Machine-learning estimates, not calculations

Calculations on O-vacancy-assisted migration of O-site N in zinc monoxide (-1 charge state) with ML-estimated r²SCAN yield a migration barrier of 2.69 eV.